Estimates, from a fitted model

# ML-estimated bandgap [eV]; ML-estimated Debye temperature θ_D [K]; ML-estimated static dielectric constant; ML-estimated formation enthalpy [eV/atom]; ML-estimated bulk modulus [GPa]
H₂HgO₂ 3.59 180 7.5 -0.75 28.6
ordered Si₀.₅Ge₀.₅Te₂ 0.62 170 14 -0.15 22.1
Cu₁.₉₃Zn₀.₉₈Si₁.₀₃Se₃S (Pc, No. 7) 2.43 290 10 -0.57 78
B₃KSb₂Se₁₀ 1.90 170 15 -0.37 18.8
CuIn₀.₁Al₀.₉Te₂ 1.94 230 10 -0.45 52
KCr3S5 1.20 350 12 -1.0 68
Ag₂HgSnS₃.₉₂O₀.₀₈ 1.39 180 12 -0.31 49.6
Zn₀.₈Mg₀.₂Ga₂O₄ 4.59 540 10 -2.2 191
Sr6Tc2N6O 1.09 330 16 -1.1 76
AgMn₃S₁₂Y₄Zr 1.73 290 18 -1.7 71
Ag₂B₃K₃O₇ 3.31 280 7.1 -2.0 39.0
O₅Tb₂Te₂Ti₂ (I4/mmm, No. 139) 0.56 280 31 -2.9 66
Ba₂As₁.₆₂Bi₀.₃₈Se₅ 1.29 190 24 -1.1 31.0
TlSi0.85Bi0.15S2 2.10 160 21 -0.64 24.0
Cd₀.₈₉Mn₀.₁₁Te 1.74 150 11 -0.50 40.3
O₄Tb₄Te₃ 1.36 250 20 -2.9 81
I₂Pt 1.66 120 8 -0.16 21.7
Cs₂Tl₀.₁₅Li₀.₈₅LaCl₆ 6.47 180 9 -2.4 20.2
CsPt0.76Ge0.24Br3 1.60 110 7.0 -1.2 13.9
Al₂O₂.₉₉Te₀.₀₁ 8.18 980 10 -3.5 244
Ca₂S₄Si 3.70 350 8 -1.8 47.0
FeI₄NaO₁₂ 2.53 270 11 -0.71 46.5
FRuS 1.10 360 12 -1.1 126
In0.4Ga0.79As0.6P0.21 0.95 270 19 -0.31 59
Zn₀.₉₉Ca₀.₀₁Rh₂O₄ 2.09 420 10 -1.2 204
Lu₀.₅₄Er₀.₄₆VO₄ (I4₁/amd, No. 141) 3.65 410 11 -3.2 139
K₃Ga₃Ge₃.₅Sn₃.₅S₂₀ 2.78 240 10 -0.8 25.4
Ba₂.₉₅Sr₀.₀₅In₂P₄O₁₆ (P2₁/c, No. 14) 3.88 380 9 -2.8 66
Bi₂NiO₄ 2.48 250 20 -1.3 66
Cs1.5Rb0.5DyCu3Te4 1.23 170 11 -0.9 28.1
Sc5AgSe8 1.21 250 17 -1.7 69
EuSe₀.₉₉S₀.₀₁ 2.18 230 12 -2.3 52